Estimates, from a fitted model

Columns: ML-estimated energy gap [eV]; ML-estimated total thermal conductivity [W/(m K)]; ML-estimated Hill shear modulus [GPa]; ML-estimated melting point T_m [K]; ML-estimated highest phonon frequency [cm⁻¹]
CeGdO3: 2.88 2.6 61 2462 536
KGeAuSe3: 1.90 0.58 9.6 827 296
Sr2Os2O7: 0.22 3.4 65 1760 736
Na0.5SiBa1.75S3.8Se0.2: 3.51 0.8 19.5 1494 581
Tl4InBi6S14I5: 1.41 0.42 13.5 874 343
CeCo4As12: 0.18 5.4 83 1390 321
Ge4CdCu3O12: 2.53 5.1 100 1438 763
Cs5EuCoBr10: 2.49 0.55 5.9 819 202
PbCSICl: 2.40 0.54 9.8 682 1024
K2Er2Sb2S9: 2.03 1.1 15.6 1064 375
AgCa1.7Sr0.3GaTe4: 1.15 0.60 17.1 1202 220
K3Ga3Si7S20: 3.72 1.3 15.3 1082 601
Rb2Nd2Sb2S9: 2.13 0.9 14.7 1081 379
Y2TaTl3S7: 1.71 0.69 21.7 1343 367
Sr2MgS2.88Se0.12: 3.94 2.6 35.4 1883 312
InSb0.97Bi0.03: 0.17 7.3 21.7 776 179
GdCd4Y3O10: 3.69 2.0 52 1863 622
Ba5(AlS4)2: 3.70 1.0 23.5 1714 455
Zn0.41Cd0.59S: 2.80 5.3 22.6 1580 328
SrCdGeSe4: 2.45 0.80 17.7 1166 292
BSbSe4: 1.55 1.8 10.1 786 666
Sn0.7Ge0.3Se: 0.92 0.9 17.4 905 206
CaEuSnS4: 2.05 1.3 21.0 1397 356
Sn0.88TePb0.12: 0.13 2.0 22.5 1031 50.7